Surrogate-model predictions

compound & symmetry & case & method & result \\
\hline
germanium & - & extra Ge atom between lattice sites adjacent to C on the Ge sublattice & ML-estimated HSE06 & pair binding energy for a Fermi level at the valence band's top 0.84 eV \\
wurtzite GaN & - & Be_i defect adjacent to a single H interstitial & ML-HSE06 & fixed-charge binding energy for Be_i(+2) + H_i(+1) → Be_i–H_i(+3) -0.73 eV \\
quartz (SiO2) & P3221 & Ga on Si's site next to Sn on Si's site & ML-estimated HSE06 & pair binding energy at total charge 0 0.15 eV \\
Si2N2O & Cmc21 & Sc_Si substitution beside P on the Si site & ML-HSE06 & fixed-charge binding energy for P_Si(+1) + Sc_Si(0) → P_Si–Sc_Si(+1) 0.6 eV \\